Estimates, from a fitted model

Table. ML-estimated melting point [K].
Hf₆Cl₄O₂, 1706
GeI₃, 371
intermetallic ZnSn, 460
strontium tungsten oxide Sr₃W₂O₉, 1749
SrH6C2SeSF2, 524
TiSr₃Br₆O₂₀, 801
rhenium bismuth sulfide ReBi₂S₆, 1124
lanthanum gadolinium sulfide La₁₅GdS₂₄, 1936
Gd0.7Ag1.3, 1320
potassium lanthanum chloride K₃LaCl₆ (Fm-3m, no. 225), 971
intermetallic Ni₂.₀₄Mo₁₀.₉₆, 1974
lead mercury fluoride Pb₀.₆₂Hg₀.₃₈F₂ (Fm-3m, no. 225), 872
silver mercury chloride Ag₂HgCl₄, 552
Ti₃C₉S₂₂, 481
LiBrO₃, 567
H₀.₈Cu₀.₂, 381